Crystal, Symmetry, Functional, Result
Na2HfGeO5, "P42/mnm, #136", ML-r²SCAN, average energy of the polar longitudinal-optic modes 57.4 meV
Ti5MoPt4, P4/mmm, ML-r²SCAN, maximum plasma frequency 4.71 eV